Values estimated by a neural network for possibly hypothetical materials

SrNaRb₃Cl₆ (space group #5) / ML-r²SCAN+rVV10 / E_form: -2.41 eV atom⁻¹
Zr₃Ca₆GeS₉F₉ (space group #15) / ML-r2SCAN meta-GGA / valence-band hole effective mass: 6.4 m₀